Estimates for ideal, clean interfaces

We ran ML-r2SCAN+rVV10 on Ag2ZnSiO4(010) (Pc) with a NaCl(100) (Fm-3m) overlayer and found that its work of separation is 0.56 J m⁻². When SbI3(0001) (R-3) with a Pd(111) (Fm-3m) overlayer is calculated with ML-r2SCAN+rVV10 (remark: this method failed a lab check: work of separation), the work of separation is 1.04 J m⁻². We ran ML-r2SCAN+rVV10 on Fm-3m NbN(100) on P63/mmc SrCuAs(0001) (remark: this method failed a lab check: work of separation) and found that its work of separation is 0.74 J m⁻². When TeO2(110) (P4_12_12) with a Rh2P(111) (Fm-3m) overlayer is calculated with ML-r2SCAN+rVV10 (remark: this method failed a lab check: work of separation), the work of separation is 0.94 J m⁻². When Zr2Si(101) (I4/mcm) with a TaB(001) (Cmcm) overlayer is calculated with ML-r2SCAN+rVV10, the work of separation is 4.5 J m⁻². We ran ML-r2SCAN+rVV10 on Cu(111)/polar orthorhombic hafnia-structured ZrO2(110) (remark: this method failed a lab check: a work of adhesion's change between two substrates) and found that its work of separation is 1.29 J m⁻². When CaCd2P2(10-11) (P-3m1) with a Ti2GaN(0001) (P6_3/mmc) overlayer is calculated with ML-r2SCAN+rVV10 (remark: this method failed a lab check: work of separation), the work of separation is 2.77 J m⁻². When Pd20Te7(11-20) (R-3) with a V(110) (Im-3m) overlayer is calculated with ML-r2SCAN+rVV10, the work of separation is 4.09 J m⁻².